According to ML-DFT (r2SCAN), monoclinic Cs2Sr2PuO6 (space group C2/m) has an electron effective mass m* of 23 mₑ.

At the ML-r2SCAN+rVV10 level, triclinic Ge13H23N3O3 (space group P1) shows an electron effective mass m* of 1.5 mₑ.